Machine-learning estimates, not calculations

Within ML-r²SCAN+rVV10, face-centered cubic Pt(110) on a cubic YIr2(110) substrate is found to have a work of separation of 4.4 J/m².
cubic BaSnO3(110) on an orthorhombic CaNb2O4(100) substrate was studied in ML-r²SCAN+rVV10, where its work of separation equals 1.9 J/m².